Approximate values from a learned model (not calculations):

Q: What does ML-r2SCAN meta-GGA give for SrRh2Cu2B (P4/mmm, no. 123)?
A: The reflectance at 450 nm is 47.8 %.

Q: What does ML-r2SCAN meta-GGA give for B<sub>2</sub>Cr<sub>2</sub>Ir (Pnnm)?
A: The reflectance at 450 nm is 53.2 %.

Task: estimate the ML-r2SCAN meta-GGA result for TiCoGe (P-62m).
Answer: reflectance at 450 nm 53.6 %

Task: estimate the ML-r2SCAN+rVV10 result for Bi<sub>4</sub>Ca<sub>3</sub>Rh<sub>2</sub> (C2/m).
Answer: reflectance at 450 nm 44.3 %

Q: What does ML-r2SCAN meta-GGA give for Ti6PdW (P-1)?
A: The reflectance at 450 nm is 53.1 %.

Task: estimate the ML-r2SCAN meta-GGA result for AgCa<sub>2</sub>Si<sub>3</sub>Zn<sub>4</sub> (P-4m2).
Answer: reflectance at 450 nm 52.0 %

Q: What does ML-r2SCAN meta-GGA give for MgOTa<sub>2</sub>Ti (P4/mmm)?
A: The reflectance at 450 nm is 52.6 %.

Q: What does ML-r2SCAN meta-GGA give for Ag<sub>5</sub>Ga<sub>2</sub>La (Amm2)?
A: The reflectance at 450 nm is 56.8 %.